the Al2La2O5–4H-SiC interface was studied in ML-r2SCAN with hybrid band edges (remark: a learned potential made the glass; this method failed a lab check), where its conduction-band offset ΔE_c (barrier for electrons) equals 0.72 eV.
amorphous Si0.7La0.3O1.13N0.48 on 4H-SiC was studied in ML-r2SCAN with hybrid band edges (remark: a learned potential made the glass; this method failed a lab check), where its conduction-band offset ΔE_c (barrier for electrons) equals 1.81 eV.
Within ML-r2SCAN with hybrid band edges, the Zn0.6Si0.4O1.4–1L-WSe2 interface (remark: a learned potential made the glass; this method failed a lab check) is found to have a conduction-band offset ΔE_c (barrier for electrons) of 0.65 eV.
the Al2Ge2O7–InGaAs2 interface was studied in ML-r2SCAN with hybrid band edges (remark: a learned potential made the glass; this method failed a lab check), where its conduction-band offset ΔE_c (barrier for electrons) equals 2.17 eV.
Within ML-r2SCAN with hybrid band edges, the Nb0.9Mg0.1O1.43N0.61–1L-WS2 interface (remark: a learned potential made the glass; this method failed a lab check) is found to have a conduction-band offset ΔE_c (barrier for electrons) of -0.20 eV.
Within ML-r2SCAN with hybrid band edges, the AlO0.33N0.78–Ge7Sn interface (remark: a learned potential made the glass; this method failed a lab check) is found to have a conduction-band offset ΔE_c (barrier for electrons) of 2.27 eV.
Within ML-r2SCAN with hybrid band edges, the In0.6Al0.4O1.5–GaN interface (remark: a learned potential made the glass; this method failed a lab check) is found to have a conduction-band offset ΔE_c (barrier for electrons) of -0.68 eV.
the Ba2In2O5–InGaP2 interface was studied in ML-r2SCAN with hybrid band edges (remark: a learned potential made the glass; this method failed a lab check), where its conduction-band offset ΔE_c (barrier for electrons) equals 0.11 eV.
Within ML-r2SCAN with hybrid band edges, the Lu2Ti2O7–4H-SiC interface (remark: a learned potential made the glass; this method failed a lab check) is found to have a conduction-band offset ΔE_c (barrier for electrons) of -0.16 eV.
Within ML-r2SCAN with hybrid band edges, the Ba0.7Si0.3O0.95N0.24–Ga2AsP interface (remark: a learned potential made the glass; this method failed a lab check) is found to have a conduction-band offset ΔE_c (barrier for electrons) of 0.98 eV.
the Al0.5B0.5O0.91P0.39–GaN interface was studied in ML-r2SCAN with hybrid band edges (remark: a learned potential made the glass; this method failed a lab check), where its conduction-band offset ΔE_c (barrier for electrons) equals 3.10 eV.
the Hf0.7Ga0.3O1.35N0.34–GaN interface was studied in ML-r2SCAN with hybrid band edges (remark: a learned potential made the glass; this method failed a lab check), where its conduction-band offset ΔE_c (barrier for electrons) equals 1.29 eV.
the SrxMg1−xO (x = 0.7)–4H-SiC interface was studied in ML-r2SCAN with hybrid band edges (remark: a learned potential made the glass; this method failed a lab check), where its conduction-band offset ΔE_c (barrier for electrons) equals -0.37 eV.
the NbO1.52N0.65–GaN interface was studied in ML-r2SCAN with hybrid band edges (remark: a learned potential made the glass; this method failed a lab check), where its conduction-band offset ΔE_c (barrier for electrons) equals 0.18 eV.
the Si0.8Ca0.2O1.8–GaN interface was studied in ML-r2SCAN with hybrid band edges (remark: a learned potential made the glass; this method failed a lab check), where its conduction-band offset ΔE_c (barrier for electrons) equals 3.57 eV.
Within ML-r2SCAN with hybrid band edges, the Y0.9Al0.1O1.5–Ge interface (remark: a learned potential made the glass; this method failed a lab check) is found to have a conduction-band offset ΔE_c (barrier for electrons) of 2.58 eV.
Within ML-r2SCAN with hybrid band edges, the Sc0.8Ta0.2O1.7–Si3Ge interface (remark: a learned potential made the glass; this method failed a lab check) is found to have a conduction-band offset ΔE_c (barrier for electrons) of 1.60 eV.
Within ML-r2SCAN with hybrid band edges, the Tm2O3–Si interface (remark: a learned potential made the glass; this method failed a lab check; 4f levels left out) is found to have a conduction-band offset ΔE_c (barrier for electrons) of 1.60 eV.
the Ga2Ge2O7–1L-WS2 interface was studied in ML-r2SCAN with hybrid band edges (remark: a learned potential made the glass; this method failed a lab check), where its conduction-band offset ΔE_c (barrier for electrons) equals -0.19 eV.
Within ML-r2SCAN with hybrid band edges, the SiMgO3–4H-SiC interface (remark: a learned potential made the glass; this method failed a lab check) is found to have a conduction-band offset ΔE_c (barrier for electrons) of 1.77 eV.
the GaNbO4–GaN interface was studied in ML-r2SCAN with hybrid band edges (remark: a learned potential made the glass; this method failed a lab check), where its conduction-band offset ΔE_c (barrier for electrons) equals 1.18 eV.
Within ML-r2SCAN with hybrid band edges, the Al0.8P0.2O1.7–4H-SiC interface (remark: a learned potential made the glass; this method failed a lab check) is found to have a conduction-band offset ΔE_c (barrier for electrons) of 1.73 eV.
the Be0.7Nb0.3O1.45–4H-SiC interface was studied in ML-r2SCAN with hybrid band edges (remark: a learned potential made the glass; this method failed a lab check), where its conduction-band offset ΔE_c (barrier for electrons) equals 0.17 eV.
Within ML-r2SCAN with hybrid band edges, the Hf0.7Al0.3O1.35N0.34–4H-SiC interface (remark: a learned potential made the glass; this method failed a lab check) is found to have a conduction-band offset ΔE_c (barrier for electrons) of 0.53 eV.